crystal  space group  functional  ab-plane effective electron mass [m₀]
NaBTe2  I-42d  ML-r2SCAN  0.59
YMnTaO6  P-31c  ML-r²SCAN+U  5.4
trigonal Mn6Sb2S9  P-31m, No. 162  ML-r²SCAN+rVV10  0.67
PaHTeS  R3m  ML-r²SCAN+rVV10  8.0
tetragonal La4ScN5  I4, No. 79  ML-r2SCAN  0.32
Tl2BaMnCl6  R3  ML-r²SCAN+U+rVV10  2.28
trigonal NiAl2GeO6  P-3m1, No. 164  ML-r²SCAN+U  1.61
tetragonal Be(BH4)2  P4/n, No. 85  ML-r²SCAN+rVV10  1.00
tetragonal Cs2CaCdAs2  P-4m2, No. 115  ML-r²SCAN+rVV10  0.165
rhombohedral KSr2IO6  R3, No. 146  ML-r2SCAN  0.65
K2Pt(NH2)6  R-3  ML-r2SCAN  0.80
Li2Zr(VO4)2  P-3  ML-r2SCAN  3.0
tetragonal NaTlNi2F8  I422, No. 97  ML-r2SCAN  0.65
rhombohedral Ag3SbSe3  R3c, No. 161  ML-r²SCAN+rVV10  0.44
trigonal Ce2H2IF3  P3m1, No. 156  ML-r²SCAN+rVV10  32
rhombohedral Sr4As2IBr  R-3m, No. 166  ML-r²SCAN+rVV10  0.46
tetragonal sodium bismuth fluoride  I4_1/a, No. 88  ML-r2SCAN  1.42
rhombohedral KAtBr2  R-3m, No. 166  ML-r²SCAN+rVV10  1.98
rhombohedral TlMgI3  R3m, No. 160  ML-r²SCAN+rVV10  0.47
tetragonal Rb4FePCl12  P4/mmm, No. 123  ML-r²SCAN+U+rVV10  2.25
tetragonal Sc3Si6N11  P4bm, No. 100  ML-r2SCAN  3.4
trigonal RbPbCrCl6  P312, No. 149  ML-r²SCAN+U+rVV10  16.6
rhombohedral Cs2CrPu3O12  R-3m, No. 166  ML-r2SCAN  4.1
P2SeS2  R-3m  ML-r²SCAN+rVV10  0.172